These calculated values have been blurred a little, so none is exact

wurtzite AlN, Ca_Al-Ca_Al complex
functional: approximate HSE06
energy lowering upon pairing, Ca_Al(-1) + Ca_Al(-1) → Ca_Al–Ca_Al(-2): -0.43 eV

orthorhombic Si2N2O, Al substituting for Si paired with F substituting for O
functional: approximate HSE06
energy lowering upon pairing, Al_Si(-1) + F_O(+1) → Al_Si–F_O(0): 1.75 eV

wurtzite GaN (space group P63mc), complex of Be substituting for Ga and a missing Ga atom
functional: approximate HSE06
remark: Be_Ga–v_Ga(+2) can rearrange into a lower defect; the host may rearrange around Be_Ga–v_Ga(+2); Be_Ga–v_Ga can rearrange into a lower defect
binding energy of the pair in charge state +2: 1.66 eV

3C-SiC, O_C-P_Si pair
functional: approximate HSE06
E_B (neutral): 0.8 eV

beta-Si3N4 (space group P63/m), missing silicon atom beside hafnium in place of one silicon atom
functional: approximate HSE06
remark: Hf_Si–v_Si(0) can rearrange into a lower defect; the host may rearrange around Hf_Si–v_Si(0); Hf_Si–v_Si can rearrange into a lower defect; v_Si can rearrange into a lower defect
energy gain upon Hf_Si(0) + v_Si(0) → Hf_Si–v_Si(0): 1.84 eV

wurtzite ZnO (space group P63mc), nearest-neighbor pair of a Zn_i interstitial and a N_O substitution
functional: approximate HSE06
binding energy (attraction positive) for N_O(0) + Zn_i(+2) → N_O–Zn_i(+2): 0.1 eV

alpha-Al2O3 (space group R-3c), complex of a C_O substitution and Cl at an O site
functional: approximate HSE06
neutral-state association energy: 5.21 eV

zinc-blende GaAs, Be_Ga-Cu_Ga complex
functional: approximate HSE06
equilibrium binding energy at mid-gap: -0.61 eV

bixbyite In2O3, complex of the V_In defect and a single N atom replacing O at nearest-neighbour separation
functional: approximate HSE06
defect-pair binding energy for N_O(+4) + v_In(0) → N_O–v_In(+4): 5.07 eV

diamond-cubic Ge (space group Fd-3m), In at a Ge site paired with an In atom occupying a Ge site
functional: approximate HSE06
stabilization energy of the pair in In_Ge(-1) + In_Ge(-1) → In_Ge–In_Ge(-2): -0.75 eV

beta-Ga2O3, Be_Ga-Li_Ga pair
functional: approximate HSE06
complex binding energy with E_F at mid-gap: -0.58 eV

cubic CdTe, first-neighbour pair formed by substitutional Ga on the Cd site and a single Ga atom replacing Cd
functional: approximate HSE06
complex binding energy, Ga_Cd(+1) + Ga_Cd(+1) + 2 e⁻ → Ga_Cd–Ga_Cd(0): 0.3 eV